Task: estimate the ML-r2SCAN+rVV10 result for TaOCl in bilayer form (remark: this method failed a lab check).
Answer: interlayer separation energy 0.27 J/m^2

Q: What does ML-r2SCAN+rVV10 give for ZrTeS in bilayer form (remark: this method failed a lab check)?
A: The interlayer separation energy is 0.28 J/m^2.

Q: What does ML-r2SCAN+rVV10 give for TaS<sub>4</sub>Ni in bilayer form (remark: this method failed a lab check)?
A: The interlayer separation energy is 0.34 J/m^2.

Q: What does ML-r2SCAN+rVV10 give for bilayer As2S3 (remark: this method failed a lab check)?
A: The interlayer separation energy is 0.26 J/m^2.

Q: What does ML-r2SCAN+rVV10 give for NiTe<sub>3</sub> in bilayer form (remark: this method failed a lab check)?
A: The interlayer separation energy is 0.53 J/m^2.

Task: estimate the ML-r2SCAN+rVV10 result for MnI<sub>2</sub> in bilayer form (remark: this method failed a lab check).
Answer: interlayer separation energy 0.20 J/m^2

Q: What does ML-r2SCAN+rVV10 give for NbTe<sub>2</sub> in bilayer form (remark: this method failed a lab check)?
A: The interlayer separation energy is 0.45 J/m^2.

Task: estimate the ML-r2SCAN+rVV10 result for YGaBr in bilayer form (remark: this method failed a lab check).
Answer: interlayer separation energy 0.24 J/m^2